Predictions of a model fitted to DFT for materials that may not exist.

Formula	Symmetry	Functional	Remark	Result
Mn3Ga(112) [I4/mmm]/tungsten carbide (11-20) [P-6m2] interface, fit 4	-	ML-r2SCAN+rVV10	this method failed a lab check	ideal work of separation (W_sep) 4.10 J/m2
LiLaGeAsPd12	R-3m	ML-DFT-r2SCAN	-	intraband plasma frequency 3.13 eV
monolayer phosphorene on Ni(111)	-	ML-r2SCAN+rVV10	-	energy per unit area to separate the interface into unrelaxed slabs 3.15 J/m2
amorphous Ge9Ga30Se61	-	ML-r2SCAN+D3	a learned potential made the glass	energy of formation -0.50 eV per atom